# Neural-network predictions for real and hypothetical materials

| formula | functional | unrelaxed work of separation W_sep [J/m2] |
|---|---|---|
| monolayer ZrS3 on Pt(110) | ML-r2SCAN+rVV10 | 2.3 |
| monolayer PdSe2/TaS2 interface | ML-r2SCAN+rVV10 | 0.3 |
| monolayer MoSe2/ZrN (100) interface | ML-r2SCAN+rVV10 | 1.1 |
| monolayer TiS3 on Co(0001) | ML-r2SCAN+rVV10 | 2.5 |
| monolayer ZrNCl on Zn(0001) | ML-r2SCAN+rVV10 | 0.3 |
| monolayer ZrNCl/TaS2 interface | ML-r2SCAN+rVV10 | 0.2 |
| monolayer SnO/ZrSiTe interface | ML-r2SCAN+rVV10 | 0.4 |
| monolayer BiOCl/Tl (10-10) interface | ML-r2SCAN+rVV10 | 0.3 |
| monolayer WSi2N4 on IrO2(110) | ML-r2SCAN+rVV10 | 0.5 |
| monolayer TiS3/Cu (111) interface | ML-r2SCAN+rVV10 | 1.3 |
| monolayer SnS/TiN (110) interface | ML-r2SCAN+rVV10 | 3.3 |
| monolayer ZrS3/Ti2CCl2 interface | ML-r2SCAN+rVV10 | 0.3 |
| monolayer MoSi2N4 on 1T-TaS2 | ML-r2SCAN+rVV10 | 0.3 |
| monolayer ZrS2/WSi2 (110) interface | ML-r2SCAN+rVV10 | 1.0 |
| monolayer MoSe2 on Nb2CS2 | ML-r2SCAN+rVV10 | 0.4 |
| monolayer GeSe/Ru (0001) interface | ML-r2SCAN+rVV10 | 2.5 |
| monolayer GaTe on Ni(111) | ML-r2SCAN+rVV10 | 1.1 |
| monolayer α-In2Se3 (octahedral In down) on Sb(0001) | ML-r2SCAN+rVV10 | 0.3 |
| monolayer PbI2/Re (10-10) interface | ML-r2SCAN+rVV10 | 0.7 |
| monolayer Bi2Se3 on Ag(110) | ML-r2SCAN+rVV10 | 0.8 |
| monolayer WSSe (Se side down)/TiN (100) interface | ML-r2SCAN+rVV10 | 0.6 |
| monolayer PtTe2/Nb (110) interface | ML-r2SCAN+rVV10 | 2.0 |
| monolayer WSSe (Se side down)/Al (100) interface | ML-r2SCAN+rVV10 | 0.4 |
| monolayer PtS2/VTe2 interface | ML-r2SCAN+rVV10 | 0.3 |
| monolayer SnS/AuIn2 (111) interface | ML-r2SCAN+rVV10 | 0.6 |
| monolayer WSi2N4/CoSi2 (110) interface | ML-r2SCAN+rVV10 | 0.3 |
| monolayer arsenene/Pt3Sn (111) interface | ML-r2SCAN+rVV10 | 1.5 |
| monolayer GaS/AuAl2 (111) interface | ML-r2SCAN+rVV10 | 0.3 |
| monolayer ZrSe3/HfN (100) interface | ML-r2SCAN+rVV10 | 2.8 |
| monolayer BiOBr/AuAl2 (111) interface | ML-r2SCAN+rVV10 | 0.3 |
| monolayer MoSSe (Se side down)/MoSi2 (110) interface | ML-r2SCAN+rVV10 | 0.8 |
| monolayer MoSi2N4 on Ir(110) | ML-r2SCAN+rVV10 | 0.8 |